Estimates, from a fitted model

# ML-estimated thermal conductivity [W/(m K)]; ML-estimated bulk modulus K [GPa]; ML-estimated volume per atom [Å³ per atom]
calcium cobalt antimonide CaCo2Sb: 12 79 17.98
Sr(HO)2: 8 31.8 11.96
LaFeTe3O9: 1.6 59 14.93
Sn0.86Ge0.14Te: 1.4 36.5 31.2
B0.96Sn0.04: 42 186 7.93
MoO(P2O7): 5.0 42.3 12.76
hafnium copper silicide HfCuSi: 19 149 15.25
intermetallic HoAg0.15Cu0.85Bi2: 20 68 24.4
strontium silver tin sulfide SrAg2SnS4: 0.63 40.4 23.6
mercury beryllium sulfide Hg0.3Be0.7S [P6_3mc]: 2.6 88 17.03
zirconium tantalum thallium sulfide ZrTa3Tl9S14: 0.40 24.7 26.9
Sr3STe2: 3.5 42.3 33.4
terbium gadolinium oxide TbGdO3: 2.2 146 14.40
Cu0.55Ag0.4InTe1.2S0.8: 1.1 47.4 27.3
Ca0.5Cd1.5AsI: 0.9 32.8 30.2
niobium silver telluride NbAg3Te4 [P-43m]: 1.2 20.5 31.0
rubidium barium manganese telluride Rb0.92Ba0.08MnTe2: 1.6 20.9 34.8
ErAl3C3: 10 165 12.34
cesium scandium iodide CsSc2I7: 0.54 11.2 42.1
tin lead selenide Sn0.09Pb0.91Se: 1.3 52 28.6
Li4HfH6C2O10: 1.4 35.0 9.89
Tb6AgSe8I3: 0.9 43.7 29.4
KGeSb: 2.0 29.4 31.8
CdGa2GeSe6: 1.1 39.7 25.5
cadmium silicide Cd2Si [Fm-3m]: 10 63 21.9
CsNaH2Ti2O4: 1.7 60 13.25
KYS2O8: 2.5 46.8 13.39
NaErI4O12: 1.0 36.3 15.30
CdAsO: 2.7 72 17.96
samarium erbium vanadium oxide Sm3Er5V2O17: 1.6 147 13.32
Mg2Ge0.5Si0.5: 4.1 54 21.5
zirconium yttrium oxide Zr0.68Y0.32O1.91 [Fm-3m]: 2.7 167 12.22